Properties predicted by machine learning for possibly hypothetical materials (not first-principles results):

two-layer BaPSe₃ by ML-r2SCAN+rVV10 (remark: this method failed a lab check) -> separation energy per unit area 0.252 J m⁻²
bilayer TaCoTe2 by ML-r2SCAN+rVV10 (remark: this method failed a lab check) -> separation energy per unit area 0.372 J m⁻²
two-layer TiNbS₄ by ML-r2SCAN+rVV10 (remark: this method failed a lab check) -> separation energy per unit area 0.349 J m⁻²
two-layer TaTe₄I by ML-r2SCAN+rVV10 (remark: this method failed a lab check) -> separation energy per unit area 0.289 J m⁻²
two-layer Th₂PTe₂ by ML-r2SCAN+rVV10 (remark: this method failed a lab check) -> separation energy per unit area 0.273 J m⁻²
bilayer HfTe2 by ML-r2SCAN+rVV10 (remark: this method failed a lab check) -> separation energy per unit area 0.310 J m⁻²
two-layer AuSe by ML-r2SCAN+rVV10 (remark: this method failed a lab check) -> separation energy per unit area 0.400 J m⁻²
two-layer Ti₂PTe₂ by ML-r2SCAN+rVV10 (remark: this method failed a lab check) -> separation energy per unit area 0.371 J m⁻²
two-layer CuF(OH) by ML-r2SCAN+rVV10 (remark: this method failed a lab check) -> separation energy per unit area 0.862 J m⁻²
two-layer ZnGa₂Se₄ by ML-r2SCAN+rVV10 (remark: this method failed a lab check) -> separation energy per unit area 0.302 J m⁻²
bilayer ZnAsSe3 by ML-r2SCAN+rVV10 (remark: this method failed a lab check) -> separation energy per unit area 0.275 J m⁻²
two-layer CuTeBr by ML-r2SCAN+rVV10 (remark: this method failed a lab check) -> separation energy per unit area 0.318 J m⁻²
two-layer PtTe by ML-r2SCAN+rVV10 (remark: this method failed a lab check) -> separation energy per unit area 0.712 J m⁻²
two-layer FeS by ML-r2SCAN+rVV10 (remark: this method failed a lab check) -> separation energy per unit area 0.329 J m⁻²
two-layer SrCl₂O₄ by ML-r2SCAN+rVV10 (remark: this method failed a lab check) -> separation energy per unit area 0.317 J m⁻²
two-layer HfTeS by ML-r2SCAN+rVV10 (remark: this method failed a lab check) -> separation energy per unit area 0.278 J m⁻²
bilayer LuBiTe3 by ML-r2SCAN+rVV10 (remark: this method failed a lab check) -> separation energy per unit area 0.283 J m⁻²
bilayer YHI2 by ML-r2SCAN+rVV10 (remark: this method failed a lab check) -> separation energy per unit area 0.204 J m⁻²
bilayer Cr3Se4 by ML-r2SCAN+rVV10 (remark: this method failed a lab check) -> separation energy per unit area 0.368 J m⁻²
two-layer VNi₂Te₃ by ML-r2SCAN+rVV10 (remark: this method failed a lab check) -> separation energy per unit area 0.357 J m⁻²
bilayer S by ML-r2SCAN+rVV10 (remark: this method failed a lab check) -> separation energy per unit area 0.266 J m⁻²
bilayer Mn2NiSe4 by ML-r2SCAN+rVV10 (remark: this method failed a lab check) -> separation energy per unit area 0.471 J m⁻²
two-layer CuTe₂I by ML-r2SCAN+rVV10 (remark: this method failed a lab check) -> separation energy per unit area 0.301 J m⁻²
bilayer NbSeS by ML-r2SCAN+rVV10 (remark: this method failed a lab check) -> separation energy per unit area 0.370 J m⁻²
two-layer MgB₂Se₆ by ML-r2SCAN+rVV10 (remark: this method failed a lab check) -> separation energy per unit area 0.264 J m⁻²
bilayer MnClS4 by ML-r2SCAN+rVV10 (remark: this method failed a lab check) -> separation energy per unit area 0.274 J m⁻²
two-layer WZr₂Te₄ by ML-r2SCAN+rVV10 (remark: this method failed a lab check) -> separation energy per unit area 0.372 J m⁻²
two-layer ZnF(OH) by ML-r2SCAN+rVV10 (remark: this method failed a lab check) -> separation energy per unit area 0.658 J m⁻²
two-layer Na₂Ti(OH)₆ by ML-r2SCAN+rVV10 (remark: this method failed a lab check) -> separation energy per unit area 0.490 J m⁻²
two-layer MnBi₂Se₄ by ML-r2SCAN+rVV10 (remark: this method failed a lab check) -> separation energy per unit area 0.296 J m⁻²